Q: What does ML-HSE06 hybrid DFT give for Na₃ScU₂N₆ (space group C2/m)?
A: The predicted minimum direct energy gap is 2.7 eV.

Q: What does ML-r2SCAN meta-GGA give for HfThCrAs₂O₁₀ (space group P-31m)?
A: The predicted minimum direct energy gap is 3.3 eV.

Q: What does ML-HSE06 hybrid DFT give for Ca₄ScWReO₁₂ (space group R3m)?
A: The predicted minimum direct energy gap is 3.2 eV.

Q: What does ML-HSE06 hybrid DFT give for TmInO₃ (space group P6₃/mmc) (remark: 4f levels left out)?
A: The predicted minimum direct energy gap is 3.9 eV.

Q: What does ML-HSE06 hybrid DFT give for K6Sn5I6F10 (space group C2/m)?
A: The predicted minimum direct energy gap is 2.6 eV.

Q: What does ML-HSE06 hybrid DFT give for Na₁₃Ca₂ZnCr₃O₃F₂₂ (space group P-1)?
A: The predicted minimum direct energy gap is 4.9 eV.

Task: estimate the ML-r2SCAN+rVV10 result for La₄InGa₃O₈ (space group P2₁/m).
Answer: predicted minimum direct energy gap 0.9 eV

Q: What does ML-r2SCAN+U give for Mg₂NiTeO₆ (space group P4/mbm)?
A: The predicted minimum direct energy gap is 3.0 eV.

Task: estimate the ML-HSE06 hybrid DFT result for Mg₂ZrBr₈ (space group P-42₁c).
Answer: predicted minimum direct energy gap 3.7 eV

Q: What does ML-HSE06 hybrid DFT give for Ca2CuNSe (space group P4/mmm)?
A: The predicted minimum direct energy gap is 1.4 eV.

Q: What does ML-r2SCAN meta-GGA give for AlCr₅S₈ (space group P-4)?
A: The predicted minimum direct energy gap is 0.5 eV.

Q: What does ML-HSE06 hybrid DFT give for SrTa₂Se₆ (space group P-31m)?
A: The predicted minimum direct energy gap is 1.6 eV.

Q: What does ML-r2SCAN+rVV10 give for C24H16N8O12 (space group P-1)?
A: The predicted minimum direct energy gap is 2.2 eV.

Q: What does ML-HSE06 hybrid DFT give for Rb₂Cd(TeO₃)₂ (space group R-3m)?
A: The predicted minimum direct energy gap is 5.0 eV.

Task: estimate the ML-HSE06 hybrid DFT result for SrLiTaPtO6 (space group R-3m).
Answer: predicted minimum direct energy gap 3.7 eV

Q: What does ML-HSE06 hybrid DFT give for CsUO₄ (space group P2₁/c)?
A: The predicted minimum direct energy gap is 3.5 eV.

Task: estimate the ML-r2SCAN+U result for Na₂VOF₄ (space group C2/c).
Answer: predicted minimum direct energy gap 2.2 eV

Task: estimate the ML-r2SCAN meta-GGA result for K₇NaCr₈Se₁₆ (space group P2₁).
Answer: predicted minimum direct energy gap 0.7 eV

Q: What does ML-HSE06 hybrid DFT give for Ag₂Cs₂Sb₂O₅ (space group Cm)?
A: The predicted minimum direct energy gap is 3.4 eV.

Q: What does ML-HSE06 hybrid DFT give for Ba₃Cd₂Sc₂P₂O₅ (space group I4/mmm)?
A: The predicted minimum direct energy gap is 1.9 eV.

Task: estimate the ML-HSE06 hybrid DFT result for ClSc3Cr2O8(OH)6 (space group R-3m).
Answer: predicted minimum direct energy gap 3.8 eV

Task: estimate the ML-r2SCAN+rVV10 result for Rb₂HgGeCl₆ (space group P-1).
Answer: predicted minimum direct energy gap 2.2 eV

Task: estimate the ML-r2SCAN+rVV10 result for CoNbO3(CO2) (space group P3m1).
Answer: predicted minimum direct energy gap 1.8 eV

Task: estimate the ML-HSE06 hybrid DFT result for LiY₃SnO₇ (space group P6₃).
Answer: predicted minimum direct energy gap 5.1 eV

Task: estimate the ML-r2SCAN meta-GGA result for MgAu₂O₄ (space group I4₁/amd).
Answer: predicted minimum direct energy gap 1.6 eV

Task: estimate the ML-HSE06 hybrid DFT result for NiCO3·5H2O (space group P1).
Answer: predicted minimum direct energy gap 5.9 eV

Task: estimate the ML-r2SCAN+rVV10 result for C₁₃H₁₃O₅AsW (space group P-1).
Answer: predicted minimum direct energy gap 3.0 eV

Q: What does ML-r2SCAN+rVV10 give for C₁₄H₈N₄O₂ (space group P2₁/c)?
A: The predicted minimum direct energy gap is 2.1 eV.

Q: What does ML-r2SCAN meta-GGA give for CsLiHfS₃ (space group P2₁/m)?
A: The predicted minimum direct energy gap is 2.1 eV.

Q: What does ML-HSE06 hybrid DFT give for LiRbY₂F₈ (space group Pc)?
A: The predicted minimum direct energy gap is 9.3 eV.

Q: What does ML-r2SCAN meta-GGA give for KHf₂(AsO₄)₃ (space group R-3c)?
A: The predicted minimum direct energy gap is 5.3 eV.

Task: estimate the ML-HSE06 hybrid DFT result for BeTaYO₅ (space group P4/nmm).
Answer: predicted minimum direct energy gap 4.6 eV